Crystal, Symmetry, System, Method, Remark, Result
CsGaSi6Ni2P10, "R32, rhombohedral", (10-10) surface, ML-DFT-r2SCAN, -, γ_surf 0.72 J m⁻²
SnAu2BaS4, "C2221, orthorhombic", sulfur-site arsenic, ML-DFT-HSE06, further charges may be stable, acceptor ionization energy (0/-) 0.41 eV
Zn2NiZr3, "Cmcm, orthorhombic", "neutral nickel monovacancy, Ni-rich limit", ML-DFT-r2SCAN, -, E_f 1.89 eV
Sn3PtS8, "P-3m1, trigonal", -, ML-DFT-HSE06, -, low-frequency dielectric constant 12.2
Zr2Mo5Ir16Os4Rh, P3m1, -, ML-DFT-r2SCAN, -, heat of formation -0.37 eV/atom
Sn3AlDy9Tb3C4, "P4/mmm, tetragonal", -, ML-DFT-r2SCAN, -, bulk resistivity at room temperature 76 μΩ cm
"NbAs2(10-1) (C2/m) on CaO(100) (Fm-3m), fit 2", -, -, ML-r2SCAN+rVV10 with HSE06 band edges, this method failed a lab check, Ec − EF at the interface 4.10 eV
K2Cu2O7, P-1, -, ML-DFT-r2SCAN, -, low-frequency dielectric constant 6.34
Ti (titanium), "P63/mmc, hexagonal", dilute Ta dopant, ML-DFT-r2SCAN, -, solution enthalpy referenced to the pure solute element 0.33 eV
SrTiO3/AgTaO3 on SrTiO3(001), -, -, an ML model of a dielectric-dependent hybrid + spin-orbit coupling, this method failed a lab check, valence band offset Ev(SrTiO3) − Ev(AgTaO3) -0.30 eV
Mo3Li2Ge3O10, "C2/c, monoclinic", -, ML-DFT-HSE06, -, heat of formation -1.76 eV/atom
Pd3PtSb2, Cmc21, -, ML-DFT-r2SCAN, -, estimated Eg 0.00 eV
"β-Al0.75In0.5Ga0.75O3/β-AlGaO3 interface, strained to β-Al0.75In0.25GaO3 (010)", -, -, an ML model of a dielectric-dependent hybrid + spin-orbit coupling, this method failed a lab check, conduction band offset Ec(β-AlGaO3) − Ec(β-Al0.75In0.5Ga0.75O3) 1.14 eV
V2Cr2Tl3RbCl10F2, "P1, triclinic", (110) surface, ML-DFT-r2SCAN, -, γ_surf 0.14 J m⁻²
Sc8O5N, "P4/mmm, tetragonal", -, ML-DFT-r2SCAN, -, bulk modulus B0 154 GPa
Si0.62Al0.38O0.91N0.6 glass, -, -, an ML model of a learned potential, -, ρ_mass 2.77 g/cc
"In0.125Al0.0625Ga0.8125As/InxGa1−xAs (x = 0.3125) interface, strained to InP (001)", -, -, ML-HSE06 + spin-orbit coupling, this method failed a lab check, valence band offset Ev(In0.125Al0.0625Ga0.8125As) − Ev(In0.3125Ga0.6875As) 0.03 eV
As52Se38S10 glass, -, -, ML-r2SCAN+D3, a learned potential made the glass, estimated E_gap (excl. tail states) 1.65 eV
NbCr3O8, Cm, at 300 K, ML-r2SCAN+U, -, isotopically pure lattice thermal conductivity 11.2 W/m-K
CsCe2Se5, Cmcm, "neutral Se vacancy, Se-rich", ML-r2SCAN+rVV10, -, E_f 0.57 eV
CdHgS2, "Pna21, orthorhombic", -, ML-r2SCAN+rVV10, -, electron effective mass 0.101 m₀
amorphous Si81Ta19 oxynitride with 23% N, -, -, ML-DFT-HSE06, a learned potential made the glass, estimated bandgap with tail states 3.51 eV
"SrxPb1−xTiO3 (x = 0.5)/YLuO3 interface, strained to KNb0.75Sb0.25O3 (001)", -, -, an ML model of a dielectric-dependent hybrid + spin-orbit coupling, this method failed a lab check, conduction band offset Ec(YLuO3) − Ec(Sr0.5Pb0.5TiO3) 3.20 eV
BiCa9Ti2, "P4/mmm, tetragonal", "neutral calcium monovacancy, Ca-rich limit", ML-DFT-r2SCAN, -, E_f 0.86 eV
ZnSrTe2, "Pnma, orthorhombic", -, ML-DFT-r2SCAN, -, high-frequency dielectric constant ε∞ (r2SCAN) 6.96
Ba2CuB2O6, "P21/c, monoclinic", 300 K, ML-DFT-r2SCAN, -, isotopically pure lattice thermal conductivity 2.38 W/m-K
MgZrGa2, P4/mmm, (100) surface, ML-DFT-r2SCAN, -, γ_surf 1.33 J m⁻²
CsBSe3, "P-4, tetragonal", "selenium monovacancy, in the growth limit that most favours this defect", ML-r2SCAN with HSE06 band edges, further charges may be stable, formation energy with the Fermi level at midgap 0.70 eV
S34Sb33Se19Te14 glass, -, -, ML-r2SCAN+rVV10, a learned potential made the glass, mass density ρm 4.71 g/cc
ZrC contact on ZnO(0001), -, -, ML-DFT-r2SCAN, -, specific interface energy γi -3.65 J m⁻²
Ag5Pt3, "R-3m, rhombohedral", -, ML-DFT-r2SCAN, -, modulus of rigidity 50 GPa
BaSmAgTe3, Cmcm, -, ML-r2SCAN+rVV10, -, heat of formation -1.50 eV/atom